ML estimates for materials that may not exist:

With ML-r2SCAN with HSE06's shift, we obtain for a-Si0.79B0.09Sr0.06Al0.06O0.541N0.883 (remark: a learned potential made the glass; this method failed a lab check) an estimated optical band gap E_g from the Tauc plot of 4.85 eV. With ML-r2SCAN with HSE06's shift, we obtain for amorphous Sn51Zn34Si15 oxide (remark: a learned potential made the glass; this method failed a lab check) an estimated optical band gap E_g from the Tauc plot of 2.59 eV. With ML-r2SCAN with HSE06's shift, we obtain for amorphous 93Ta2O5·7Al2O3 (remark: a learned potential made the glass; this method failed a lab check) an estimated optical band gap E_g from the Tauc plot of 4.69 eV. Calculations on a-B0.4Si0.31Al0.29O0.97N0.457 with ML-r2SCAN with HSE06's shift (remark: a learned potential made the glass; this method failed a lab check) yield an estimated optical band gap E_g from the Tauc plot of 5.43 eV. With ML-r2SCAN with HSE06's shift, we obtain for amorphous Al56Ge44 oxide (remark: a learned potential made the glass; this method failed a lab check) an estimated optical band gap E_g from the Tauc plot of 4.56 eV. Calculations on amorphous Mg79Y21 oxynitride with 28% N with ML-r2SCAN with HSE06's shift (remark: a learned potential made the glass; this method failed a lab check) yield an estimated optical band gap E_g from the Tauc plot of 3.07 eV. Calculations on amorphous Mg48Ge17Sb35 with ML-r2SCAN with HSE06's shift (remark: a learned potential made the glass; this method failed a lab check) yield an estimated optical band gap E_g from the Tauc plot of 1.10 eV. Calculations on a-Hf42As14Te23S21 with ML-r2SCAN with HSE06's shift (remark: a learned potential made the glass; this method failed a lab check) yield an estimated optical band gap E_g from the Tauc plot of 2.04 eV. Calculations on amorphous Hf68Na22Al10 oxynitride with 5% N with ML-r2SCAN with HSE06's shift (remark: a learned potential made the glass; this method failed a lab check) yield an estimated optical band gap E_g from the Tauc plot of 4.83 eV. With ML-r2SCAN with HSE06's shift, we obtain for amorphous 59.6CaO·34ZnO·6.4K2O (remark: a learned potential made the glass; this method failed a lab check) an estimated optical band gap E_g from the Tauc plot of 3.37 eV. With ML-r2SCAN with HSE06's shift, we obtain for a-Zr2Ge1As3Se94 (remark: a learned potential made the glass; this method failed a lab check) an estimated optical band gap E_g from the Tauc plot of 1.45 eV. Calculations on amorphous Ge79Fe21 oxynitride with 13% N with ML-r2SCAN with HSE06's shift (remark: a learned potential made the glass; this method failed a lab check) yield an estimated optical band gap E_g from the Tauc plot of 3.88 eV.